Estimated by a model fitted to DFT

Fm-3m NdS(100) on Fm-3m Ag(100) was studied in surrogate r2SCAN+rVV10, where its work of separation equals 1.29 J/m².
Within surrogate r2SCAN+rVV10, Ibam SiS₂ (110) on Fm3̄m CaO (100) is found to have a work of separation of 0.24 J/m².
Fm3̄m Rh (111) on I4/mmm Hf₃Te₂ (001) was studied in surrogate r2SCAN+rVV10, where its work of separation equals 1.56 J/m².
Within surrogate r2SCAN+rVV10, F4̄3m InSb (110) on R3m RbIO₃ (112̄0) is found to have a work of separation of 0.56 J/m².
Pm3̄m MgAg (110) on P2₁ Te₂O₅ (100) was studied in surrogate r2SCAN+rVV10 (remark: this method failed a lab check: work of separation), where its work of separation equals 3.05 J/m².
P3̄m1 SnS₂ (0001) on P4₂/mnm GeO₂ (100) was studied in surrogate r2SCAN+rVV10, where its work of separation equals 0.17 J/m².
Fd3̄m YNi₂ (111) on P6₃/mmc BN (0001) was studied in surrogate r2SCAN+rVV10 (remark: this method failed a lab check: work of separation), where its work of separation equals 1.13 J/m².
P6/mmm ScB2(0001) on P-3m1 Ag2BaS2(0001) was studied in surrogate r2SCAN+rVV10 (remark: this method failed a lab check: work of separation), where its work of separation equals 1.93 J/m².
Within surrogate r2SCAN+rVV10, R-3m NiCl2(0001) on P63mc AlN(10-10) is found to have a work of separation of 0.39 J/m².
Within surrogate r2SCAN+rVV10, P3̄m1 Mg₃Nb₆O₁₁ (112̄0) on Cmcm CaPtO₃ (110) is found to have a work of separation of 3.92 J/m².
Within surrogate r2SCAN+rVV10, the CuPd (110)–TiSi (110) interface (remark: this method has passed no lab check, and failed one on pairs that react) is found to have a work of separation of 3.38 J/m².
Within surrogate r2SCAN+rVV10, Pm3̄m ScAl₃ (110) on P3₁21 BaZnO₂ (101̄2) (remark: this method failed a lab check: work of separation) is found to have a work of separation of 2.28 J/m².